Machine-learning estimates, not calculations

formula, system, theory, remark, E(+4/+3) − E_VBM [eV]
monoclinic HfO2, "extra, interstitial copper atom paired with an extra, interstitial lithium atom", estimated HSE06, shallow levels aren't counted, 0.46